Q: What does ML-r2SCAN+rVV10 give for the bcc Nb(100)/spinel ZnAl₂S₄(100) interface (remark: this method failed a lab check)?
A: The work of separation is 2.58 J/m².

Task: estimate the ML-HSE06 hybrid DFT result for a Cu₄OF₆(011) slab [P1] (from the bulk band edges).
Answer: ionization energy 8.35 eV

Q: What does ML-r2SCAN+rVV10 give for Th₅Sn₄ [P6₃/mcm]?
A: The bulk modulus is 83 GPa.

Q: What does ML-r2SCAN meta-GGA give for MnNi₆In [P4/mmm]?
A: The plasma frequency is 5.14 eV.

Task: estimate the ML-r2SCAN+rVV10 result for the B2 TbMg(100)/trigonal SrMg₂Bi₂(0001) interface (remark: this method failed a lab check).
Answer: work of separation 1.51 J/m²

Task: estimate the ML-HSE06 with spin–orbit coupling result for Cd0.4375Mg0.5625S0.9375Se0.0625/MgS on GaAs(001) (remark: this method failed a lab check).
Answer: electron barrier from the first layer into the second 0.80 eV

Task: estimate the ML model of a dielectric-dependent hybrid with spin–orbit coupling result for the SrₓPb₁₋ₓSnO₃ (x = 0.5)–BaₓSr₁₋ₓHfO₃ (x = 0.5) heterointerface on a (001) SrZrO₃ substrate (remark: this method failed a lab check).
Answer: electron barrier from the first layer into the second 2.04 eV

Task: estimate the ML-r2SCAN+rVV10 result for the cubic LaPd₃(110)/fluorite ThO₂(110) interface, lattice match 2 (remark: this method failed a lab check).
Answer: work of separation 1.87 J/m²